# Values estimated by a neural network for real and hypothetical materials (not calculations)

When carbon substituting for antimony in double perovskite InBa2SbO6 is calculated with ML-HSE06 (remark: further charges may be stable), the transition level above valence band (+1/0) is 1.04 eV. When Cr on Mg's site in MgCrO4·H2O (P-1) is calculated with ML-r2SCAN with HSE06 band edges (remark: further charges may be stable), the transition level above valence band (+1/0) is 3.47 eV. We ran ML-r2SCAN with HSE06 band edges on strontium substituting for oxygen in sanmartinite (zinc tungsten oxide) (remark: further charges may be stable) and found that its transition level above valence band (+1/0) is 3.63 eV. When interstitial Pt in Rb2PtBr6 (Fm-3m) is calculated with ML-HSE06 (remark: further charges may be stable), the transition level above valence band (+1/0) is 1.45 eV. When tellurium substituting for antimony in Al2SrSb2O7 (#155) is calculated with ML-r2SCAN with HSE06 band edges (remark: further charges may be stable), the transition level above valence band (+1/0) is 3.26 eV. When calcium substituting for erbium in Bi2ErO4Cl (#123) is calculated with ML-r2SCAN with HSE06 band edges (remark: further charges may be stable; 4f levels left out), the transition level above valence band (+1/0) is 0.06 eV. When Ac on Te's site in AcInTe2 (Cm) is calculated with ML-r2SCAN+rVV10 with HSE06 band edges (remark: further charges may be stable), the transition level above valence band (+1/0) is 0.57 eV. We ran ML-HSE06 on zinc substituting for cadmium in barium cadmium selenide BaCdSe2 (#115) (remark: further charges may be stable) and found that its transition level above valence band (+1/0) is 0.03 eV. We ran ML-HSE06 on a niobium interstitial in strontium gallium niobium oxide SrGaNbO5 (#15) (remark: further charges may be stable) and found that its transition level above valence band (+1/0) is 4.09 eV. We ran ML-DD-RSH-CAM on titanium on the lanthanum site in orthorhombic TiLa2O5 (remark: further charges may be stable) and found that its transition level above valence band (+1/0) is 4.19 eV. We ran ML-HSE06 on niobium on the germanium site in Ge3NbTe4 (#215) (remark: further charges may be stable) and found that its transition level above valence band (+1/0) is 0.30 eV. We ran ML-DD-RSH-CAM on beryllium substituting for boron in K3BAs2 (#15) (remark: further charges may be stable) and found that its transition level above valence band (+1/0) is 0.45 eV. We ran ML-r2SCAN with HSE06 band edges on lanthanum substituting for barium in baria (BaO) (#225) (remark: further charges may be stable) and found that its transition level above valence band (+1/0) is 3.31 eV. When a missing nitrogen atom in calcium gallium nitride Ca3Ga2N4 (#15) is calculated with ML-HSE06 (remark: further charges may be stable), the transition level above valence band (+1/0) is 2.49 eV. We ran ML-r2SCAN with HSE06 band edges on O vacancy in ScMoO4F (C2/m) (remark: further charges may be stable) and found that its transition level above valence band (+1/0) is 4.46 eV. We ran ML-r2SCAN+rVV10 with HSE06 band edges on a hydrogen interstitial defect in GaBa2GeN (#11) (remark: further charges may be stable) and found that its transition level above valence band (+1/0) is 0.33 eV.